formula, theory, remark, result
LiC(011)/yttrium fluoride (101) interface, ML-r²SCAN+rVV10 with HSE06 band edges, -, ΔE_v (LiC relative to YF3) 4.25 eV
BaCu2Se2(001)/YCuO2(10-10) interface, ML-r²SCAN+rVV10 with HSE06 band edges, -, ΔE_v (BaCu2Se2 relative to YCuO2) 1.31 eV
P21212 As2SO6(001) on P63/mmc AgAlO2(11-20), ML-r²SCAN+rVV10 with HSE06 band edges, -, ΔE_v (As2SO6 relative to AgAlO2) -1.55 eV
tantalum pentoxide (110)/tetragonal barium titanate (110) interface, ML-r²SCAN+rVV10 with HSE06 band edges, -, ΔE_v (Ta2O5 relative to BaTiO3) -0.18 eV
Cmc21 Rb2Se3(010) on I4/mmm PbF4(001), ML-r²SCAN+rVV10 with HSE06 band edges, -, ΔE_v (Rb2Se3 relative to PbF4) 3.06 eV
orthorhombic bismuth vanadate (010)/platinum dioxide (110) interface, ML-r²SCAN+rVV10 with HSE06 band edges, -, ΔE_v (BiVO4 relative to PtO2) -0.81 eV
P42/nmc HfO2(001) on Pm-3m KMgF3(100), ML-r²SCAN+rVV10 with HSE06 band edges, -, ΔE_v (HfO2 relative to KMgF3) 1.37 eV
"P-3m1 CaMg2As2(10-11) on I-4 Cu2ZnSnS4(001), fit 2", ML-r²SCAN+rVV10 with HSE06 band edges, -, ΔE_v (CaMg2As2 relative to Cu2ZnSnS4) 0.41 eV
K2HgO2(001)/molybdenum diselenide (0001) interface, ML-r²SCAN+rVV10 with HSE06 band edges, -, ΔE_v (K2HgO2 relative to MoSe2) 0.41 eV
Gd3GaO6(110)/molybdenum diselenide (0001) interface, ML-r²SCAN+rVV10 with HSE06 band edges, 4f levels left out, ΔE_v (Gd3GaO6 relative to MoSe2) -0.90 eV
F-43m ZnTe(110) on I41/a NbO2(100), ML-r²SCAN+rVV10 with HSE06 band edges, -, ΔE_v (ZnTe relative to NbO2) 0.16 eV
lead fluorobromide (001)/AlWO4(20-1) interface, ML-r²SCAN+rVV10 with HSE06 band edges, -, ΔE_v (PbBrF relative to AlWO4) -0.09 eV
lanthanum niobate (010)/cadmium chloride (0001) interface, ML-r²SCAN+rVV10 with HSE06 band edges, -, ΔE_v (LaNbO4 relative to CdCl2) 0.97 eV
F-43m AlSb(110) on I4/mmm Ba4As2O(001), ML-r²SCAN+rVV10 with HSE06 band edges, -, ΔE_v (AlSb relative to Ba4As2O) 0.05 eV
zinc tin phosphide (100)/zinc selenide (100) interface, ML-r²SCAN+rVV10 with HSE06 band edges, -, ΔE_v (ZnSnP2 relative to ZnSe) 0.43 eV
magnesium iodide (0001)/silicon(100) interface, ML-r²SCAN+rVV10 with HSE06 band edges, -, ΔE_v (MgI2 relative to Si) -1.89 eV
GST124(0001)/iron diarsenide (010) interface, ML-r²SCAN+rVV10 with HSE06 band edges, -, ΔE_v (GeSb2Te4 relative to FeAs2) 0.80 eV
copper vanadium selenide (110)/Ba3W2O9(11-23) interface, ML-r²SCAN+rVV10 with HSE06 band edges, -, ΔE_v (Cu3VSe4 relative to Ba3W2O9) 3.04 eV
cubic carbon(111)/Ag2BaSnSe4(010) interface, ML-r²SCAN+rVV10 with HSE06 band edges, -, ΔE_v (C relative to Ag2BaSnSe4) -1.63 eV
lithium triborate (100)/tin dioxide (100) interface, ML-r²SCAN+rVV10 with HSE06 band edges, -, ΔE_v (LiB3O5 relative to SnO2) -0.39 eV
P-3m1 Ba5Ta4O15(0001) on C2/m AlNbO4(20-1), ML-r²SCAN+rVV10 with HSE06 band edges, -, ΔE_v (Ba5Ta4O15 relative to AlNbO4) -0.27 eV
rubidium hexachlorotellurate (100)/germanium(110) interface, ML-r²SCAN+rVV10 with HSE06 band edges, -, ΔE_v (Rb2TeCl6 relative to Ge) -2.25 eV
Cmcm SnSe(010) on Pnnm CaCl2(010), ML-r²SCAN+rVV10 with HSE06 band edges, -, ΔE_v (SnSe relative to CaCl2) 3.97 eV
"indium arsenide (110)/BaPdS2(110) interface, lattice match 2", ML-r²SCAN+rVV10 with HSE06 band edges, -, ΔE_v (InAs relative to BaPdS2) 0.50 eV